Machine-learning estimates, not calculations

At the ML-estimated r2SCAN+rVV10 level, a film of hexagonal Ti3Se4(11-20) on TiSi2(001) (Cmcm) shows a work of separation per unit area of 0.9 J m-2. According to ML-estimated r2SCAN+rVV10, P4/mbm V3B2(110) on Fm-3m ThO2(111) (remark: this method failed a lab check: work of separation) has a work of separation per unit area of 1.9 J m-2. At the ML-estimated r2SCAN+rVV10 level, a film of hexagonal CdS(0001)B on rhombohedral NaYS2(0001) shows a work of separation per unit area of 1.1 J m-2. At the ML-estimated r2SCAN+rVV10 level, a film of defect chalcopyrite ZnIn2Te4(100) on stannite Ag2ZnSnS4(001) shows a work of separation per unit area of 0.3 J m-2. At the ML-estimated r2SCAN+rVV10 level, a film of cubic YB6(110) on tetragonal Zr3Te(110) shows a work of separation per unit area of 4.8 J m-2. According to ML-estimated r2SCAN+rVV10, the Li(110)/CuAl2-type Ta2Si(101) interface (remark: this method has passed no lab check, and failed one on pairs that react) has an interface separation energy of 2 J m-2. At the ML-estimated r2SCAN+rVV10 level, a film of γ′-Cu3Al(100) on hexagonal perovskite Ba5Ta4O15(0001) (remark: this method failed a lab check: work of separation) shows a work of separation per unit area of 0.5 J m-2. According to ML-estimated r2SCAN+rVV10, a film of tetragonal V8N(100) on tetragonal TiAlN2(110) [rock salt (100)] has a work of separation per unit area of 3.4 J m-2. According to ML-estimated r2SCAN+rVV10, a film of bcc Li(110) on hexagonal Cr2AlC(0001) has a work of separation per unit area of 2.2 J m-2. According to ML-estimated r2SCAN+rVV10, a film of CsCl-type HoHg(100) on cubic CoCr2O4(100) (remark: this method failed a lab check: work of separation) has a work of separation per unit area of 4.2 J m-2. At the ML-estimated r2SCAN+rVV10 level, a film of hexagonal Ta3AlC2(0001) on cubic InP(111)B (remark: this method failed a lab check: work of separation) shows a work of separation per unit area of 3.5 J m-2. According to ML-estimated r2SCAN+rVV10, a film of tetragonal Ta5Ge3(101) on hexagonal Cr2AlC(0001) has a work of separation per unit area of 4.9 J m-2. At the ML-estimated r2SCAN+rVV10 level, a film of cubic Cu3Au(111) on cubic SiC2N4(111) (remark: this method failed a lab check: work of separation) shows a work of separation per unit area of 1.2 J m-2. At the ML-estimated r2SCAN+rVV10 level, a film of rhombohedral Ba3As2O8(01-12) on monoclinic LaTaO4(100) shows a work of separation per unit area of 1.4 J m-2. At the ML-estimated r2SCAN+rVV10 level, a film of orthorhombic Ti3B4(001) on hexagonal SrP(10-10) (remark: this method failed a lab check: work of separation) shows a work of separation per unit area of 1.6 J m-2. At the ML-estimated r2SCAN+rVV10 level, a film of monoclinic CoGe(110) on rhombohedral KErS2(10-14) (remark: this method failed a lab check: work of separation) shows a work of separation per unit area of 0.9 J m-2.